# Predictions of a model fitted to DFT (not first-principles results)

monoclinic In2Mg3Au2Ga (Cm) by ML-r2SCAN -> compression modulus 71 GPa